# Learned estimates of DFT results for possibly hypothetical materials (not calculations)

film of Cr3Mo on amorphous HfSiO4, interfacial oxygen 7 nm⁻² by ML-r2SCAN meta-GGA (remark: a learned potential made the glass) -> unrelaxed work of separation 1.37 J m-2
RbNa5Br6 (C2/m) by ML-r2SCAN+rVV10 -> E_f -1.81 eV atom⁻¹